Formula	Symmetry	Method	Predicted band gap [eV]
Ta2OsIrSnSb	R3m	ML-HSE06	1.40
Cs3AlTlGe11Bi3	Imm2	ML-HSE06	0.88
Hf6CoBi2	P4_2/mnm	ML-HSE06	0.00
AuRbSe3	C2/c	ML-HSE06	1.79
AlBaLiP2	C2/m	ML-HSE06	1.42
Ag3YLaNa3Te6	P-1	ML-HSE06	1.76
ZrTlKF6	C222	ML-HSE06	6.50
Mg15ZnGe16Sb31P	P1	ML-HSEsol	0.89